Estimates from a network trained on simulations for materials that may not exist (not simulated directly)

Within ML-DFT (PBEsol), Ni15Mo6Al7 (R-3) is found to have a saturation magnetic polarisation J_s of 0.04 T.
Zn₃PtAg₂In₃ (P-62m) was studied in ML-DFT (r2SCAN), where its opaque-surface solar absorptance α_sol equals 23 %.
HfCuSi₅Ni₆Pt₁₂ (Immm) was studied in ML-DFT (r2SCAN), where its L* (CIELAB colour) equals 79.
Within ML-DFT (r2SCAN), KZnAsO₄ (P2₁/c) is found to have an n-type DOS effective mass of 0.5 m_e.
A (001) slab of Bi₂OTe₂ (P4/nmm) (from the bulk band edges) was studied in ML-r2SCAN+rVV10, where its EA equals 4.5 eV.
Within ML-DFT (r2SCAN), Na₃TaO₄ (sodium orthotantalate) (C2/m) is found to have a F_vib including zero-point energy at 200 K of 48 meV per atom.
Within ML-DFT (r2SCAN), CaAg₃Al₂ (P6/mmm) is found to have a DOS at the Fermi level of 0.39 per eV per atom.
Hg₅In₄Se₄S₇ (Imm2) was studied in ML-r2SCAN+rVV10, where its elastic stiffness constant C44 equals 17 GPa.